Crystal & Space group & Case & Functional & Remark & Result \\
\hline
Sc$_2$HgO$_4$ & I4$_1$/a, #88 & - & ML-r2SCAN meta-GGA & - & electron band mass 0.48 m_0 \\
Mg2ZnCdS4 & I-42m & Cd and Zn on each other's sites, charge: 0 & ML-r2SCAN meta-GGA & - & energy cost of swapping two nearby atoms -0.05 eV \\
non-crystalline Si$_{10}$As$_{21}$Te$_{53}$S$_{16}$ & - & - & ML-r2SCAN+rVV10 & a learned potential made the glass & elastic modulus 17.4 GPa \\
ScV/amorphous zirconia interface, with 4.5 interfacial O atoms per nm² & - & - & ML-r2SCAN meta-GGA & a learned potential made the glass; this method failed a lab check & gate electrode EWF 3.50 eV \\
Cs4Bi2S5 & Cm & - & ML-HSE06 hybrid DFT & - & estimated E$_g$ 2.83 eV \\
junction between gallium phosphide and ZnSSe (Se content 18.75%) on AlP$_{0.625}$Sb$_{0.375}$(001) & - & - & ML-HSE06 + spin-orbit coupling & this method failed a lab check & ΔE$_c$ (ZnS$_{0.8125}$Se$_{0.1875}$ relative to GaP) 0.17 eV \\
Y$_2$Te$_2$S & C2/m, #12 & (131) facet, from the bulk band edges & ML-r2SCAN meta-GGA & - & ionisation energy 5.14 eV \\
CsRbSn$_2$P$_2$ & P2$_1$/m, #11 & Sn–Cs antisite pair, charge: 0 & ML-r2SCAN meta-GGA & - & energy cost of swapping two nearby atoms 1.82 eV \\
La$_3$Ni$_9$Si$_2$ & Immm, #71 & - & ML-r2SCAN meta-GGA & - & ħω_p 2.58 eV \\
CaMg$_3$GeN$_4$ & Cm, #8 & - & ML-HSE06 hybrid DFT & - & estimated E$_g$ 2.29 eV \\
Zn$_{32}$Te$_{28}$SeS$_3$ & P4$_2$/mnm, #136 & - & ML-r2SCAN meta-GGA & - & clamped-ion dielectric permittivity ε(∞) 7.63 \\
K$_2$GaAgAsN & P2$_1$/c, #14 & - & ML-HSE06 hybrid DFT & - & estimated E$_g$ 1.49 eV \\